* monoclinic Sn₂ZnN₃ (C2/c), Cr at the Zn position: ML-r²SCAN with HSE06 band edges (remark: further charges may be stable) transition level above valence band (0/-1) 0.91 eV
* orthorhombic ZnTa₈O₁₄ (Pbam): ML-DFT-r2SCAN mean lattice thermal conductivity with one isotope of each element at 300 K by the Boltzmann equation in r2SCAN 7.5 W/(m K)
* Rh(111) coating on Zr-terminated CaZrO₃(010): ML-r²SCAN+rVV10 (remark: this method failed a lab check) work of separation 1.70 J/m²
* monoclinic HoP₅ (P2₁/m), H interstitial, optimal growth conditions for forming the defect: ML-r²SCAN+rVV10 with HSE06 band edges (remark: further charges may be stable) formation energy with Fermi level in mid gap 1.06 eV
* monoclinic Ag₂Al₂Te₃S (C2), Mg at the Al position, optimal growth conditions for forming the defect: ML-r²SCAN with HSE06 band edges (remark: further charges may be stable) formation energy with Fermi level in mid gap 0.47 eV
* monoclinic Ba₃Zn₃NiGe₉ (Pm): ML-DFT-r2SCAN bulk modulus 60 GPa
* non-crystalline arsenic-antimony-tellurium (25 at.% As, 39 at.% Sb and 36 at.% Te): ML-r²SCAN+rVV10 (remark: a learned potential made the glass) Young's modulus 24.8 GPa
* hexagonal Nb₄AlGeC₂ (P6̄m2): ML-DFT-r2SCAN plasma frequency 4.25 eV
* trigonal Ba₆PdPt₂ (P3̄m1): ML-r²SCAN+rVV10 energy of formation -0.57 eV/atom
* triclinic Pb₂UO₂(PaO₄)₂ (P1̄), neutral U vacancy, in the uranium-rich limit: ML-DFT-r2SCAN defect formation energy 14.56 eV
* non-crystalline Si₁₉Na₁₂.₈In₉.₅O₅₈.₇: ML-DFT-r2SCAN (remark: a learned potential made the glass) static dielectric constant 7.6
* tetragonal Ta₅Cu₄Ge₄ (I4/m), interchange of one Cu atom and one Ge atom, charge: 0: ML-DFT-r2SCAN energy to exchange two nearby atoms 1.58 eV